| Crystal | Symmetry | Method | Intensity reflection coefficient at 633 nm [%] |
|---|---|---|---|
| NdUAl2As2O2 | Amm2 | ML-r2SCAN | 33.5 |
| BaNi2GaSn | I-4m2 | ML-r2SCAN | 57.6 |
| V2W3Al | C2/m | ML-r2SCAN | 57.2 |
| Ca9Al12Zn4Ag17 | I-4m2 | ML-r2SCAN | 67.9 |
| Si2Pt9Nb | P4/mmm | ML-r2SCAN | 55.8 |
| NiPdInAl | Pmmm | ML-r2SCAN | 43.5 |
| ZrRh4Ga2Al | P4/mmm | ML-r2SCAN | 45.9 |
| Zr3Se | I-4 | ML-r2SCAN | 56.8 |
| FeAg5Ir2Pt | R-3m | ML-r2SCAN | 65.5 |
| Pd6PtHf | Fm-3m | ML-r2SCAN | 55.6 |
| TmFePt14W | I-4m2 | ML-r2SCAN | 66.2 |
| Ba3Au4Zn2Ga2 | P-3m1 | ML-r2SCAN | 60.0 |
| Mg2GaSb6 | C2/m | ML-r2SCAN | 52.5 |
| Ni2RuS4 | P-1 | ML-r2SCAN | 49.1 |
| HfRu6Rh | I4/mmm | ML-r2SCAN | 72.7 |
| Ba2Li4Ge3Bi | P-4m2 | ML-r2SCAN | 33.7 |
| ScPt7Ge2 | I4/mmm | ML-r2SCAN | 57.0 |
| Sr3In12Sn | P4/mmm | ML-r2SCAN | 81.7 |
| Be3Mg2Ni | R-3m | ML-r2SCAN | 62.9 |
| TaGa3 | Pm-3m | ML-r2SCAN | 58.2 |
| Sn2AgB | Cmcm | ML-r2SCAN | 67.7 |
| Ag3Au8Ga | Pm-3m | ML-r2SCAN | 85.8 |
| Pd7Cr3 | C2/m | ML-r2SCAN | 61.8 |
| Ca4Y3 | I4/mmm | ML-r2SCAN | 65.0 |